| formula | symmetry | system | theory | γ_surf [J/m2] |
|---|---|---|---|---|
| LuZn2AgHgTe4S | Cmc21 | (110) surface | ML-r²SCAN+rVV10 | 0.39 |